Calculated results with some random noise added

| Compound | Space group | Case | Method | Result |
|---|---|---|---|---|
| HfZrO4 | Pc | Al on Zr's site next to a vacancy of O, an ordered alloy | approximate HSE06 | neutral complex dissociation energy 3.27 eV |
| bulk 2H-MoS2 | - | nearest-neighbor pair of a sulfur vacancy and tantalum at a molybdenum site | approximate HSE06 | binding energy, neutral complex from neutral partners -0.17 eV |